Calculated results with some random noise added

{"formula": "zinc-blende GaAs", "sg": "F-43m", "case": "N on As's site next to N on As's site", "xc": "approximate DFT-HSE06", "association energy (EF at the VBM, energy released on pairing) [eV]": -0.11}
{"formula": "AlN", "case": "complex of a vacant N site and Li on the Al site", "xc": "approximate DFT-HSE06", "association energy ((Li_Al–Va_N)^{2-} formed from Li_Al^{2-} + Va_N^{0}, energy released on pairing) [eV]": 0.51}
{"formula": "GaN", "case": "complex of In on the Ga site and Ca on the Ga site", "xc": "approximate DFT-HSE06", "association energy (EF at the VBM, energy released on pairing) [eV]": -0.4}
{"formula": "HfSiO4", "sg": "I41/amd", "case": "P on Si's site next to Ti on Hf's site", "xc": "approximate DFT-HSE06", "association energy (neutral pair from neutral constituents, energy released on pairing) [eV]": 3.69}
{"formula": "alpha-quartz SiO2", "sg": "P3221", "case": "complex of a vacant O site and C on the Si site", "xc": "approximate DFT-HSE06", "remark": "some electrons of C_Si–v_O(-3) may be the host's own; C_Si–v_O(-3) may not be converged; some electrons of C_Si(-2) may be the host's own; the host may rearrange around C_Si(-2)", "association energy ((C_Si–Va_O)^{3-} formed from C_Si^{2-} + Va_O^{1-}, energy released on pairing) [eV]": 1.45}
{"formula": "beta-Ga2O3", "sg": "C2/m", "case": "complex of N on the O site and In on the Ga site", "xc": "approximate DFT-HSE06", "association energy ((In_Ga–N_O)^{1-} formed from In_Ga^{0} + N_O^{1-}, energy released on pairing) [eV]": -0.36}
{"formula": "baddeleyite-type HfO2", "case": "complex of Nb on the Hf site and In on the Hf site", "xc": "approximate DFT-HSE06", "association energy (neutral pair from neutral constituents, energy released on pairing) [eV]": 3.5}
{"formula": "4H-SiC", "sg": "P63mc", "case": "complex of vanadium on the Si site and P on the C site", "xc": "approximate DFT-HSE06", "association energy ((P_C–vanadium_Si)^{0} formed from P_C^{1+} + vanadium_Si^{1-}, energy released on pairing) [eV]": 1.29}
{"formula": "theta-Al2O3", "case": "complex of N on the O site and Mg on the Al site", "xc": "approximate DFT-HSE06", "association energy (neutral pair from neutral constituents, energy released on pairing) [eV]": 0.83}
{"formula": "InGaZnO4", "sg": "P2/m", "case": "complex of a vacant O site and Sn on the Ga site, ordered alloy", "xc": "approximate DFT-HSE06", "association energy ((Sn_Ga–Va_O)^{1+} formed from Sn_Ga^{1+} + Va_O^{0}, energy released on pairing) [eV]": 1.09}
{"formula": "zinc-blende SiGe", "case": "complex of the F interstitial and P on the Si site, ordered alloy", "xc": "approximate DFT-HSE06", "remark": "P_Si–F_i(+2) can rearrange into a lower defect; P_Si(+1) can rearrange into a lower defect; F_i(+1) can rearrange into a lower defect; F_i can rearrange into a lower defect", "association energy ((P_Si–F_i)^{2+} formed from P_Si^{1+} + F_i^{1+}, energy released on pairing) [eV]": -0.46}
{"formula": "cubic diamond (C)", "case": "complex of substitutional Si and substitutional S", "xc": "approximate DFT-HSE06", "association energy (EF at midgap, energy released on pairing) [eV]": -0.47}
{"formula": "HfZrO4", "sg": "Pc", "case": "complex of Y on the Hf site and Ti on the Hf site, ordered alloy", "xc": "approximate DFT-HSE06", "association energy ((Ti_Hf–Y_Hf)^{3-} formed from Ti_Hf^{2-} + Y_Hf^{1-}, energy released on pairing) [eV]": -0.15}
{"formula": "monoclinic ZrO2", "sg": "P21/c", "case": "C on O's site next to Ca on Zr's site", "xc": "approximate DFT-HSE06", "association energy ((C_O–Ca_Zr)^{4-} formed from C_O^{2-} + Ca_Zr^{2-}, energy released on pairing) [eV]": -1.58}
{"formula": "rhombohedral LaAlO3", "sg": "R-3c", "case": "complex of the H interstitial and a vacant O site", "xc": "approximate DFT-HSE06", "remark": "the atom fills the vacancy", "association energy (EF at midgap, energy released on pairing) [eV]": 1.57}
{"formula": "h-BN", "case": "complex of a N antisite on the B site and Al on the B site", "xc": "approximate DFT-HSE06", "association energy ((Al_B–N_B)^{1+} formed from Al_B^{0} + N_B^{1+}, energy released on pairing) [eV]": 0.46}
{"formula": "InP", "case": "complex of a vacant In site and Si on the In site", "xc": "approximate DFT-HSE06", "remark": "Si_In–v_In can rearrange into a lower defect; v_In can rearrange into a lower defect", "association energy ((Si_In–Va_In)^{1-} formed from Si_In^{1+} + Va_In^{2-}, energy released on pairing) [eV]": 0.62}
{"formula": "β-Si3N4", "sg": "P63/m", "case": "complex of the O interstitial and B on the Si site", "xc": "approximate DFT-HSE06", "remark": "B_Si–O_i(+1) can rearrange into a lower defect; B_Si–O_i can rearrange into a lower defect", "association energy ((B_Si–O_i)^{1+} formed from B_Si^{0} + O_i^{1+}, energy released on pairing) [eV]": 1.86}
{"formula": "rutile GeO2", "sg": "P42/mnm", "case": "As on Ge's site next to Ga on Ge's site", "xc": "approximate DFT-HSE06", "association energy (neutral pair from neutral constituents, energy released on pairing) [eV]": 3.68}
{"formula": "Si", "case": "complex of the O interstitial and substitutional N", "xc": "approximate DFT-HSE06", "association energy (neutral pair from neutral constituents, energy released on pairing) [eV]": 0.91}
{"formula": "hexagonal La2O3", "sg": "P-3m1", "case": "F on O's site next to N on O's site", "xc": "approximate DFT-HSE06", "remark": "F_O–N_O(+1) is lower with its parts further apart", "association energy ((F_O–N_O)^{1+} formed from F_O^{1+} + N_O^{0}, energy released on pairing) [eV]": 0.36}